LiHgO (lithium mercury oxide) (C2/m) by ML-r2SCAN+rVV10 → splitting of the top two valence bands 0.85 eV